# Machine-learning estimates for known or invented materials (not first-principles results)

a-Al0.84Sr0.16O0.695N0.483 / ML-r²SCAN+rVV10 (remark: a learned potential made the glass) / ρ: 3.37 g/cm3
a-Te16In25Se59 / ML-r²SCAN+rVV10 (remark: a learned potential made the glass) / ρ: 5.35 g/cm3
amorphous 39.9Nb2O5–60.1SiO2 (mol%) / ML-r²SCAN+rVV10 (remark: a learned potential made the glass) / ρ: 3.31 g/cm3
Ca86B12Co2 metallic glass / ML-r²SCAN (remark: a learned potential made the glass) / ρ: 2.05 g/cm3
a-Al0.56Hf0.44O0.382N0.892 / ML-r²SCAN+rVV10 (remark: a learned potential made the glass) / ρ: 6.74 g/cm3
amorphous Ti84Ge16 oxide / ML-r²SCAN+rVV10 (remark: a learned potential made the glass) / ρ: 3.95 g/cm3
amorphous Se34Ge33Te33 / ML-r²SCAN+rVV10 (remark: a learned potential made the glass) / ρ: 4.83 g/cm3
amorphous Zr39Hf42B14Ta5 / ML-r²SCAN (remark: a learned potential made the glass) / ρ: 10.18 g/cm3
amorphous 54SiO2–25.5Nb2O5–20.4Al2O3 (mol%) / ML-r²SCAN+rVV10 (remark: a learned potential made the glass) / ρ: 3.18 g/cm3
a-Al17Si10Se73 / ML-r²SCAN+rVV10 (remark: a learned potential made the glass) / ρ: 3.78 g/cm3
amorphous 68.4Y2O3–24.6HfO2–7Al2O3 (mol%) / ML-r²SCAN+rVV10 (remark: a learned potential made the glass) / ρ: 5.66 g/cm3
a-Ga30Te53Se17 / ML-r²SCAN+rVV10 (remark: a learned potential made the glass) / ρ: 5.24 g/cm3
amorphous Mg86Te14 oxynitride with 39% N / ML-r²SCAN+rVV10 (remark: a learned potential made the glass) / ρ: 3.51 g/cm3
a-Ge28P13S36Te23 / ML-r²SCAN+rVV10 (remark: a learned potential made the glass) / ρ: 3.80 g/cm3
amorphous 87TiO2–13SiO2 (mol%) / ML-r²SCAN+rVV10 (remark: a learned potential made the glass) / ρ: 3.66 g/cm3
amorphous 49.2SiO2–35.6GeO2–10.5TiO2–4.7P2O5 (mol%) / ML-r²SCAN+rVV10 (remark: a learned potential made the glass) / ρ: 2.82 g/cm3
amorphous 73.2SiO2–12.4TiO2–11.3BaO–3.1Bi2O3 (mol%) / ML-r²SCAN+rVV10 (remark: a learned potential made the glass) / ρ: 3.16 g/cm3
a-Ge26As33Sb11Se30 / ML-r²SCAN+rVV10 (remark: a learned potential made the glass) / ρ: 4.92 g/cm3
amorphous Zr73Al17Ga10 oxide / ML-r²SCAN+rVV10 (remark: a learned potential made the glass) / ρ: 5.16 g/cm3
a-Ta0.82Al0.18O1.865N0.304 / ML-r²SCAN+rVV10 (remark: a learned potential made the glass) / ρ: 7.41 g/cm3
amorphous Au nitride / ML-r²SCAN+rVV10 (remark: a learned potential made the glass) / ρ: 8.68 g/cm3
amorphous 50.9PbO–15.6Bi2O3–20.8WO3–12.7TeO2 (mol%) / ML-r²SCAN+rVV10 (remark: a learned potential made the glass) / ρ: 7.76 g/cm3
amorphous 52.7Ta2O5–21.4SnO2–13.7HfO2–12.2BaO (mol%) / ML-r²SCAN+rVV10 (remark: a learned potential made the glass) / ρ: 7.48 g/cm3
amorphous 29.7In2O3–53.8ZnO–8.3Ga2O3–8.3GeO2 (mol%) / ML-r²SCAN+rVV10 (remark: a learned potential made the glass) / ρ: 6.12 g/cm3